ML-r2SCAN+rVV10 gives Mn(O2)Cl4 (space group P-1) a mh of 2.95 m_0. ML-r²SCAN predicts that CoPtGe2 (100) (space group P2_1, monoclinic) has a ΔE_NH3* (r2SCAN) of -0.86 eV. ML-HSE06+SOC predicts that In0.0625Al0.4375Ga0.5Sb/Zn0.6875Cd0.3125Se0.25Te0.75 on InAs(001) (remark: this method failed a lab check) has a conduction band lineup (second layer measured from the first layer) of -0.31 eV. ML-r²SCAN predicts that CsAgC2 (space group P4/mmm) has a mh of 1.16 m_0. ML-r2SCAN+rVV10 gives a-Si0.81B0.19O0.423N0.988 (remark: a learned potential made the glass) a density (d) of 2.75 g cm⁻³. ML-r2SCAN+U+rVV10 gives Cs3MnI5 (space group I4/mcm, tetragonal) (remark: without LO-TO splitting) a top zone-centre optical mode of 199 cm⁻¹. ML-r2SCAN with HSE06 band edges gives a C(N) center in Y3WN5 (space group P6_3mc, hexagonal) (remark: further charges may be stable) a transition level ε(0/-) measured from the VBM of 0.75 eV. ML-r²SCAN predicts that YHfAu4 (space group P4/mmm) has a formation enthalpy of -0.76 eV atom⁻¹. ML-r2SCAN+rVV10 predicts that amorphous 54TiO2–40ZrO2–6BaO (mol%) (remark: a learned potential made the glass) has a density (d) of 4.69 g cm⁻³. ML-r2SCAN with hybrid band edges predicts that a 4H-SiC channel with a Sc2Mg2O5 dielectric (remark: a learned potential made the glass; this method failed a lab check) has a conduction band lineup (insulator measured from the semiconductor) of 0.47 eV. ML-r²SCAN predicts that the (141) surface of CdAl2O4 (space group P42/n) has a r²SCAN adsorption energy of F of -0.26 eV. ML-HSE06 predicts that Hf3GeAs (space group Pm, monoclinic) has a predicted VBM–CBM gap of 0.00 eV.